## C14H26NaF6N10Ni2O4P (space group P-1, No. 2)
ML-r2SCAN+rVV10 results
formation energy: -0.58 eV/atom

## (100)-oriented CoMnTaTi surface (space group F-43m, No. 216)
ML-r2SCAN meta-GGA results
work function: 3.93 eV

## Pnma LaYO3 (001)/Fm-3m PbSe (100)
ML-r2SCAN+rVV10 with HSE06 band edges results
valence offset (film less substrate): -2.27 eV

## AlIr on amorphous HfO2
ML-r2SCAN meta-GGA results
remark: a learned potential made the glass
unrelaxed work of separation: 2.65 J/m²

## amorphous In62Zn28Se10 oxide
ML-r2SCAN meta-GGA results
remark: a learned potential made the glass
static dielectric constant: 15.0

## Sc2AlSi2 (space group P4/mbm), (210) surface
ML-r2SCAN meta-GGA results
work function: 4.14 eV

## MnGaCu2BiSe5 (space group Cmc21)
ML-r2SCAN+rVV10 results
hole mass: 1.44 m_e

## amorphous Si56Te44 oxynitride with 30% N
ML-r2SCAN+rVV10 results
remark: a learned potential made the glass
density: 4.04 g/cm³

## (010)-oriented BeMg2Te3 surface (space group Cc, No. 9)
an ML model of the study of adsorption in HSE06+D4 (starting from r2SCAN+rVV10's structures) results
adsorption energy of O by HSE06+D4: 0.59 eV

## Mg5Ga2/6H-SiC (000-1) metal-semiconductor junction
ML-r2SCAN with HSE06 band edges results
remark: this method failed a lab check
electron barrier: 0.95 eV

## Bi3AlO6 (space group Cc), interstitial Al
ML-r2SCAN with HSE06 band edges results
remark: further charges may be stable
transition level above valence band (+1/0): 3.24 eV

## AlS2IO8 (space group C2/m)
ML-r2SCAN meta-GGA results
mean electron effective mass: 1.61 m_e

## CaAl2/GaSb (100) metal-semiconductor junction
ML-r2SCAN with HSE06 band edges results
remark: this method failed a lab check
electron barrier: 0.12 eV

## monolayer InSe on ZrTe2
ML-r2SCAN+rVV10 with HSE06 band edges results
remark: this method failed a lab check
electron barrier: 0.95 eV

## AgAu4Pd2Pt (space group P4/mmm, No. 123)
ML-r2SCAN meta-GGA results
formation energy: -0.06 eV/atom

## amorphous Zr91Ta9
ML-r2SCAN meta-GGA results
remark: a learned potential made the glass
density: 7.26 g/cm³

## YPd5Ag4 (space group Cmmm)
ML-r2SCAN meta-GGA results
plasma frequency: 4.60 eV

## N5NbY5 (space group P-1, No. 2)
ML-r2SCAN meta-GGA results
phonon-limited resistivity at 300 K: 52 μΩ cm

## Ir (100)–WSSe monolayer (S side down) interface
ML-r2SCAN+rVV10 with HSE06 band edges results
remark: this method failed a lab check
electron barrier: 0.80 eV

## (01-12)-oriented Al2Sn2TiW2Zr surface (space group P-3m1, No. 164)
ML-r2SCAN+rVV10 results
surface energy: 1.77 J/m2

## CdCs2F6Rb2 (space group P-3m1, No. 164)
ML-r2SCAN meta-GGA results
mean electron effective mass: 0.55 m_e

## Cs3ScSb2O6 (space group P-3m1)
ML-r2SCAN+rVV10 results
mean lattice thermal conductivity with one isotope of each element at 300 K by the Boltzmann equation in r2SCAN: 2.93 W/(m K)

## CeNiPd (space group F-43m, No. 216)
ML-r2SCAN meta-GGA results
bulk modulus: 108 GPa

## HfRa2S4 (space group I4/mmm, No. 139), T/K = 300
ML-r2SCAN+rVV10 results
isotopically pure lattice thermal conductivity: 2.36 W/(m K)

## CoAl (110)/CaWO4 (001)
ML-r2SCAN+rVV10 with HSE06 band edges results
electron barrier: 1.23 eV

## Hf3Pt on amorphous HfSiO4
ML-r2SCAN meta-GGA results
remark: a learned potential made the glass; this method failed a lab check
effective work function: 3.90 eV

## Ag3CuSi2Te6 (space group P1, No. 1)
ML-r2SCAN+rVV10 results
formation energy: -0.06 eV/atom

## I4_1/amd Mo2N (101) contact to R-3m Bi2Te2S (0001)
ML-r2SCAN+rVV10 with HSE06 band edges results
remark: this method failed a lab check
electron barrier: -0.63 eV

## Ag2Al2Ba3F16Zn (space group P2_1, No. 4)
ML-r2SCAN meta-GGA results
static dielectric constant: 10.6

## VSe2–MoSe2 monolayer interface
ML-r2SCAN+rVV10 results
unrelaxed work of separation: 0.32 J/m²

## β-Ga0.75Al1.25O3/β-Al1.25In0.5Ga0.25O3 heterojunction, strained to β-Ga2O3 (010)
an ML model of a dielectric-dependent hybrid+SOC results
remark: this method failed a lab check
hole barrier from the first layer into the second: 0.09 eV

## (Li,Eu)Ox-inserted amorphous SiO2/HfO2 (inserted cations: 75% Li, 25% Eu)
ML-r2SCAN meta-GGA results
remark: a learned potential made the glass; this method failed a lab check; the HfO2 is largely crystalline
threshold shift: -0.770 V